Approximate values: calculated results with some random noise added.

Our approximate PBE0 estimate of the transition level above valence band (-1/-2) for a vacancy of O next to a vacancy of O in hexagonal La2O3 (P-3m1) is about 5.7 eV.
Approximate r2SCAN transition level above valence band (-4/-5) for the titanium–vacancy complex (Ti_Hf–V_Hf) in m-hafnium oxide (remark: Ti_Hf–v_Hf(-4) may not be converged; some electrons of Ti_Hf–v_Hf(-5) may be the host's own; Ti_Hf–v_Hf(-5) may not be converged; Ti_Hf–v_Hf can rearrange into a lower defect): about 3.93 eV.
For a system consisting of the titanium–zirconium complex (Ti_Hf–Zr_Hf) in ferroelectric orthorhombic hafnium oxide, the approximate HSE06 transition level above valence band (+1/0) is 0.46 eV.
The approximate r2SCAN value of the transition level above valence band (-2/-5) for the magnesium–tantalum complex (Mg_Hf–Ta_Hf) in hafnium oxide (HfO2) (Pca2_1) (remark: some electrons of Mg_Hf–Ta_Hf(-5) may be the host's own; Mg_Hf–Ta_Hf(-5) may not be converged) is 5.3 eV.
The short answer is that the approximate HSE06 transition level above valence band (0/-1) for the carbon–nitrogen complex (C_O–N_O) in ferroelectric orthorhombic hafnium oxide is about 3.65 eV.
Turning to the strontium–vacancy complex (Sr_Zr–V_O) in baddeleyite (zirconia), the approximate HSE06 transition level above valence band (0/-1) amounts to about 4.19 eV.
Estimated transition level above valence band (+2/+1) for the nitrogen–strontium complex (N_O–Sr_La) in rhombohedral lanthanum aluminate (remark: the host may rearrange around N_O–Sr_La(+1)) (approximate PBE0): 2.05 eV.
Entry for the carbon–yttrium complex (C_O–Y_Hf) in monoclinic hafnium oxide (remark: C_O–Y_Hf(+5) has rearranged away from the named sites; C_O–Y_Hf(+5) may not be converged): approximate PBE0 transition level above valence band (+5/+3) = about 2.65 eV.
Entry for C on N's site next to Si on B's site in h-BN (P63/mmc): approximate PBE0 transition level above valence band (+1/0) = about 2.2 eV.
Estimated transition level above valence band (-2/-4) for the carbon–carbon complex (C_O–C_O) in monoclinic zirconia (P2_1/c) (remark: a level of C_O–C_O may be missing) (approximate PBE0): about 4.84 eV.
If you need the transition level above valence band (0/-2) for Cd vacancy in zinc-blende CdTe (F-43m), approximate HSE06 gives about -0.30 eV.
Modelling Hf on Si's site next to interstitial Na in alpha-quartz SiO2 (P3221) (remark: the host may rearrange around Hf_Si–Na_i(-1)) with approximate r2SCAN, one finds that the transition level above valence band (+1/-1) is 5.6 eV.
With the approximate HSE06 functional, the transition level above valence band (+4/+3) for the lanthanum–copper complex (La_Al–Cu_i) in sapphire (alumina) (remark: La_Al–Cu_i(+4) may not be converged) works out to -0.2 eV.
For reference, the approximate PBE0 transition level above valence band (+1/0) for the niobium–fluorine complex (Nb_Zr–F_i) in monoclinic zirconia (P2_1/c) (remark: Nb_Zr–F_i can rearrange into a lower defect) is 1.27 eV.
